None of the values below was calculated or measured; each is a machine-learned estimate of what the named method would yield. Some random noise has been added.

With exchange and correlation described by estimated r2SCAN, the relaxed interfacial work of separation for an interface holding Cr at 0.40 monolayer coverage between Co(0001) and La2SiO5(100) (X1 oxyorthosilicate structure) (remark: not checked against measurements) is 1.6 J/m2.
This section concerns Ta(110) on C-ended Ti3AlC(111) (antiperovskite structure) with 9.5e14 atoms/cm² of O where the two meet (remark: not checked against measurements), whose relaxed interfacial work of separation in estimated r2SCAN is about 3.2 J/m².
Property: work of separation (relaxed separated slabs minus the joined interface, per unit area, with the impurity on its preferred side); system: Cu(111) on corundum-type Al2O3(0001) with Zr at a coverage of 1/3 ML between them (remark: this method failed a lab check: a work of adhesion's change between two substrates); estimated r2SCAN+rVV10 value: about 2.7 J/m2.
With exchange and correlation described by estimated r2SCAN, the relaxed work of separation for an overlayer of TiAl(101) on polar orthorhombic hafnia-type ZrO2(210) with 10.3 atoms/nm² of H at the buried interface (remark: not checked against measurements) is 0.9 J/m2.
For the Pd(111)/PdCoO2(01-12) (delafossite structure) interface with C at a dose of 1.3e15 cm^-2 (remark: this method has passed no lab check, and failed one on pairs that react), the estimated r2SCAN+rVV10 interfacial work of separation (both surfaces relaxed, impurity retained by the one that binds it more strongly) is 1.88 J/m2.
Result for Pd(111) in contact with ZrO2(-111) (baddeleyite structure) across an interface containing F at 4.5 atoms per nm² (remark: not checked against measurements), estimated r2SCAN level, interfacial work of separation (both surfaces relaxed, impurity retained by the one that binds it more strongly): 1.0 J/m².
The work of adhesion (energy per area to part the interface into relaxed surfaces, leaving the impurity where the energy is lower) obtained with estimated r2SCAN+rVV10 for Re(0001) on tungsten carbide-type MoC(10-10) with C at an areal density of 9.8 nm^-2 between them (remark: this method has passed no lab check, and failed one on pairs that react) is 4.1 J/m2.
In this work, the impurity-modified work of separation for the Ni(111)/Y2SiO5(-111) (X2 oxyorthosilicate structure) interface after the addition of a sheet density of 7.9e14 Cl atoms per cm² (remark: this method failed a lab check: a work of adhesion's change between two substrates) at the estimated r2SCAN+rVV10 level is 0.3 J/m².
The table lists the estimated r2SCAN work of adhesion (energy per area to part the interface into relaxed surfaces, leaving the impurity where the energy is lower) for Al(001) deposited over 0.20 ML of F on MgO(001) (rock salt structure) (remark: not checked against measurements) as 0.67 J/m2.
Density functional theory with estimated r2SCAN+rVV10 puts the relaxed work of adhesion for the Ni(001)/Nb2O5(110) (B-type pentoxide structure) interface with an amount of H equivalent to 0.42 ML (remark: this method failed a lab check: a work of adhesion's change between two substrates) at 1.27 J/m2.
Question: For bixbyite-type Y2O3(110) covered first with Mn at a coverage of 0.42 ML and then with Mo(110) (remark: this method failed a lab check: a work of adhesion's change between two substrates), what is the relaxed separation energy per unit area in estimated r2SCAN+rVV10? Answer: about 2.6 J/m2.
Turning to Au(111)/Ti-ended 211 MAX-type Ti2SC(0001) with an amount of O equivalent to 0.67 ML between film and substrate (remark: not checked against measurements), the estimated r2SCAN work of separation amounts to 0.1 J/m².
At the estimated r2SCAN level, the relaxed separation work (lower of the values for leaving the impurity on the film or on the substrate) for Cu(111) on aluminium diboride-type MgB2(10-11) with 13.3 atoms/nm² of Al trapped beneath the film (remark: not checked against measurements) is 2.5 J/m².
Within estimated r2SCAN, the film-substrate work of separation (including relaxation, with the impurity remaining on the surface where it is more stable) for TiN(001) deposited over 5.9 Si atoms per square nanometre on Ta2C(01-12) (anti-CdI2 structure) (remark: not checked against measurements) comes to 0.7 J/m2.
As for SiO2(0001) (quartz structure) covered first with 0.54 ML of P and then with TiN(001) (remark: this method failed a lab check: a work of adhesion's change between two substrates), the relaxed separation energy per unit area with estimated r2SCAN+rVV10 comes out at 0.3 J/m2.
[estimated r2SCAN] The impurity-modified work of separation for YAlO3(001) (orthorhombic perovskite structure) covered first with N at 2.6 atoms per nm² and then with Cr(110) (remark: not checked against measurements) is 2.27 J/m².
System: Ta(110) on GaN(10-10) (wurtzite structure) with P at 11.4 atoms per nm² where the two meet (remark: not checked against measurements); functional: estimated r2SCAN; relaxed work of separation: 0.62 J/m².
